Surrogate-model predictions

P-62m Pt2Ge(10-10) on P41212 Ti5Si4(101) was studied in ML-predicted r²SCAN+rVV10, where its work of separation per unit area equals 4.01 J/m^2.

cubic HoHg (111)/cubic PdCu<sub>3</sub> (111) was studied in ML-predicted r²SCAN+rVV10, where its work of separation per unit area equals 3.01 J/m^2.

Within ML-predicted r²SCAN+rVV10, tetragonal BaNb<sub>7</sub>O<sub>9</sub> (001)/cubic gold (111) is found to have a work of separation per unit area of 1.36 J/m^2.

orthorhombic zirconium digermanide (010)/rhombohedral SmSI (0001) was studied in ML-predicted r²SCAN+rVV10 (remark: this method failed a lab check: work of separation), where its work of separation per unit area equals 0.71 J/m^2.

Within ML-predicted r²SCAN+rVV10, cubic vanadium nitride (100)/cubic LuMg (110) is found to have a work of separation per unit area of 2.55 J/m^2.

Within ML-predicted r²SCAN+rVV10, orthorhombic hafnium digermanide (021)/tungsten (110) (Im-3m) is found to have a work of separation per unit area of 3.85 J/m^2.

cubic ZrMo<sub>2</sub> (110)/orthorhombic BaPd (010) was studied in ML-predicted r²SCAN+rVV10, where its work of separation per unit area equals 1.93 J/m^2.

Within ML-predicted r²SCAN+rVV10, rhenium (0001) in contact with calcium oxide (001) (rock salt type) (remark: this method failed a lab check: a work of adhesion's change between two substrates) is found to have an interface separation energy of 1.07 J/m^2.

cubic calcium telluride (100)/trigonal magnesium chloride (0001) was studied in ML-predicted r²SCAN+rVV10, where its work of separation per unit area equals 0.17 J/m^2.

cubic silver (100)/hexagonal aluminum diboride (10-11) was studied in ML-predicted r²SCAN+rVV10, where its work of separation per unit area equals 1.89 J/m^2.

P4/mbm Hf3Si2(110) on C2/m TiO(201) was studied in ML-predicted r²SCAN+rVV10, where its work of separation per unit area equals 3.19 J/m^2.

cubic Ta<sub>3</sub>Al<sub>2</sub>C (110)/cubic cesium tellurium chloride (110) was studied in ML-predicted r²SCAN+rVV10 (remark: this method failed a lab check: work of separation), where its work of separation per unit area equals 1.66 J/m^2.